crystal	symmetry	theory	remark	result
AlMoO₅(102) surface	P2₁/c, no. 14	ML-r2SCAN	-	surface energy 0.55 J/m2
PtCoO₂(011̄2) [R3̄m]/ZnS(110) [F4̄3m] stack	-	ML-r2SCAN+rVV10 with HSE06 band edges	this method failed a lab check	barrier height Φ_Bn 1.67 eV